Output of a DFT surrogate for real and hypothetical materials (not first-principles results).

Crystal & Symmetry & Functional & Result \\
\hline
Sr8Be3O11 & Cc & ML-r2SCAN & shear elastic modulus 48 GPa \\
monolayer SnS2 on RhTe2 & - & ML-r2SCAN+rVV10 & unrelaxed W_sep 0.3 J m-2 \\